crystal; space group; method; resistivity ρ at 300 K [μΩ cm]
Cs2Nb3AsC20; P3, no. 143; ML-DFT (r2SCAN); 22.6
MnFe6Ge; Fm-3m; ML-DFT (r2SCAN); 30.9
SmLu3Ga8Pd4; Imm2, no. 44; ML-DFT (r2SCAN); 39.2
YPd2O4; I41/a; ML-DFT (r2SCAN); 33.5